Machine-learning estimates, not calculations

{"formula": "corundum (Al₂O₃)", "case": "beryllium–nitrogen complex (Be_Al–N_O)", "xc": "ML-estimated HSE06", "pair binding energy for Be_Al⁰ + N_O⁺ -> (Be_Al-N_O)⁺ (positive if bound) [eV]": 2.01}
{"formula": "bixbyite In₂O₃", "sg": "Ia3̄", "case": "carbon–scandium complex (C_O–Sc_In)", "xc": "estimated HSE06", "pair binding energy for Fermi level in the middle of the gap (positive if bound) [eV]": 0.45}